## Ag3Au2Cl13Po3 (P3m1, No. 156)
ML-r2SCAN+rVV10 results
effective mass of electrons in the (001) plane: 0.84 m_e

## thallium scandium oxide TlScO3 (R-3, No. 148)
ML-r2SCAN+rVV10 results
effective mass of electrons in the (001) plane: 0.41 m_e

## cesium rubidium gold phosphide CsRb2Au3P2 (R-3m, No. 166)
ML-r2SCAN+rVV10 results
effective mass of electrons in the (001) plane: 0.264 m_e

## CsLaTeO (R3m)
ML-r2SCAN+rVV10 results
effective mass of electrons in the (001) plane: 0.66 m_e

## intermetallic CuLi2AcBi2 (P-3m1, No. 164)
ML-r2SCAN+rVV10 results
effective mass of electrons in the (001) plane: 0.31 m_e

## AlCaGd3N4S (I4/m, No. 87)
ML-r²SCAN results
effective mass of electrons in the (001) plane: 0.65 m_e

## potassium cadmium tantalum oxide KCd2Ta3O10 (P4/mmm, No. 123)
ML-r²SCAN results
effective mass of electrons in the (001) plane: 0.36 m_e

## La2N2O2Sn (P6_3/mmc, No. 194)
ML-r²SCAN results
effective mass of electrons in the (001) plane: 0.42 m_e